# Machine-learning estimates for possibly hypothetical materials (not simulated directly)

ML-r²SCAN predicts that B1 In1 Ta3 (Pm-3m, No. 221) has a density of states at the Fermi level of 0.589 per eV per atom.
ML-r²SCAN gives C1 Ce4 S3 (Cmmm, No. 65) a density of states at the Fermi level of 0.708 per eV per atom.
ML-r²SCAN predicts that Cr3 Ge2 Y1 (C2/m, No. 12) has a density of states at the Fermi level of 0.407 per eV per atom.
ML-r2SCAN+rVV10 gives BaSnSb2 (P-62c) a density of states at the Fermi level of 0.113 per eV per atom.